{"formula": "Ni14Sc3Zr", "sg": "Ibam", "xc": "ML-r²SCAN", "Young's modulus [GPa]": 208}
{"formula": "Cd2Fe6LaMn11", "sg": "P3m1", "xc": "ML-r²SCAN", "Young's modulus [GPa]": 117}
{"formula": "O4SrVY", "sg": "I4mm", "xc": "ML-r2SCAN+U", "Young's modulus [GPa]": 216}
{"formula": "Ag2SiSe2S", "sg": "Cmc21", "xc": "ML-r2SCAN+rVV10", "Young's modulus [GPa]": 37.8}
{"formula": "InLa2Pt4Zn3", "sg": "P-4m2", "xc": "ML-r²SCAN", "Young's modulus [GPa]": 66}
{"formula": "BeCs2S5Sb2", "sg": "Pnma", "xc": "ML-r2SCAN+rVV10", "Young's modulus [GPa]": 29.0}
{"formula": "TiScZn2", "sg": "Fm-3m", "xc": "ML-PBEsol", "Young's modulus [GPa]": 130}
{"formula": "Br3Cl3HfMg", "sg": "R3", "xc": "ML-r2SCAN+rVV10", "Young's modulus [GPa]": 23.4}